Estimated by a model fitted to DFT

Nb3Se4 (11-20) on top of CdO (100) by estimated r2SCAN+rVV10 (remark: this method failed a lab check: work of separation) → work of separation 0.82 J/m²
Ir (001) bonded to YTaO4 (−111) by estimated r2SCAN+rVV10 (remark: this method failed a lab check: a work of adhesion's change between two substrates) → work of separation 1.38 J/m²
Pm-3m TbMg(111) on C2/m Nb6C5(021) by estimated r2SCAN+rVV10 → work of separation 3.06 J/m²
Mo (100) on top of TlAlF4 (001) by estimated r2SCAN+rVV10 (remark: this method failed a lab check: work of separation) → work of separation 0.51 J/m²
P-6m2 WC(10-10) on P42/mnm TaO2(110) by estimated r2SCAN+rVV10 → work of separation 2.65 J/m²
Pnma Sb2S3(100) on Fm-3m KI(100) by estimated r2SCAN+rVV10 → work of separation 0.21 J/m²
Fm-3m Cs2PbCl6(110) on P21/m ZrS3(001) by estimated r2SCAN+rVV10 → work of separation 0.17 J/m²
ScGe2 (010) on top of TmTl (110) by estimated r2SCAN+rVV10 → work of separation 2.24 J/m²
MoSi2 (001) on top of Zr3GeO8 (001) by estimated r2SCAN+rVV10 (remark: this method failed a lab check: work of separation) → work of separation 2.21 J/m²
Sb2S3 (100) on top of CaZrO3 (100) by estimated r2SCAN+rVV10 → work of separation 0.74 J/m²
Ag (110) on top of AgBr (110) by estimated r2SCAN+rVV10 (remark: this method failed a lab check: work of separation) → work of separation 1.41 J/m²
Nb3Se4 (11-20) on top of SiO2 (110) [I-42d] by estimated r2SCAN+rVV10 (remark: this method failed a lab check: work of separation) → work of separation 1.16 J/m²
Pm-3m YbIn(110) on Cc Ga2Se3(010) by estimated r2SCAN+rVV10 (remark: this method failed a lab check: work of separation) → work of separation 1.58 J/m²
Pd7Se2 (10-1) on top of HfSi2 (010) by estimated r2SCAN+rVV10 → work of separation 4.09 J/m²
TaSi2 (0001) on top of SrSi6N8 (010) by estimated r2SCAN+rVV10 (remark: this method failed a lab check: work of separation) → work of separation 2.59 J/m²
HoTl (100) on top of ZnTiO3 (10-14) by estimated r2SCAN+rVV10 (remark: this method failed a lab check: work of separation) → work of separation 2.91 J/m²
P63/mmc Ru(10-10) on Im-3m Mo(111) by estimated r2SCAN+rVV10 → work of separation 5.21 J/m²
Al (111) on top of ThCl4 (100) by estimated r2SCAN+rVV10 (remark: this method failed a lab check: work of separation) → work of separation 0.16 J/m²
I4/mmm Pt2Si(112) on Fm-3m LiH(100) by estimated r2SCAN+rVV10 (remark: this method failed a lab check: work of separation) → work of separation 1.22 J/m²
CaTe (100) on top of HgCdTe2 (112) [zincblende (110)] by estimated r2SCAN+rVV10 → work of separation 0.25 J/m²
PdCu3 (100) on top of HfN (100) by estimated r2SCAN+rVV10 → work of separation 2.88 J/m²
PtTe2 (0001) on top of Al (100) by estimated r2SCAN+rVV10 → work of separation 0.77 J/m²
Pd2Ge (11-21) on top of NiS (10-11) by estimated r2SCAN+rVV10 → work of separation 1.78 J/m²
Ga (010) bonded to TaN-terminated Ta2N (10−11) by estimated r2SCAN+rVV10 (remark: this method has passed no lab check, and failed one on pairs that react) → work of separation 2.31 J/m²
V2AlC (0001) on top of Pd16S7 (110) by estimated r2SCAN+rVV10 → work of separation 4.41 J/m²
Rb2Se (110) on top of SmSF (001) by estimated r2SCAN+rVV10 → work of separation 0.36 J/m²
V6Si5 (010) on top of NbTe2 (10-1) by estimated r2SCAN+rVV10 → work of separation 1.36 J/m²
Fd-3m ZnAl2O4(110) on R-3 CaSnO3(10-14) by estimated r2SCAN+rVV10 → work of separation 2.14 J/m²
AgMg(110) on MoO2(010) (tugarinovite structure) by estimated r2SCAN+rVV10 (remark: this method has passed no lab check, and failed one on pairs that react) → work of separation 1.87 J/m²
bcc W (100) on top of Hf2Ge (101) by estimated r2SCAN+rVV10 → work of separation 5.01 J/m²
InSe (0001) [P-6m2] on top of ScAl3C3 (0001) by estimated r2SCAN+rVV10 → work of separation 1.05 J/m²
LaMg (110) on top of CoPt (001) by estimated r2SCAN+rVV10 → work of separation 3.81 J/m²